ML estimates

Compound	Symmetry	System	Theory	Remark	Result
cubic YP(100)/MgCu2-type YPt2(110) junction	-	-	ML-r2SCAN+rVV10	this method failed a lab check	work of separation 2.05 J/m²
Cr6PtRh5	Immm	(121) surface	ML-r2SCAN	-	work function 4.40 eV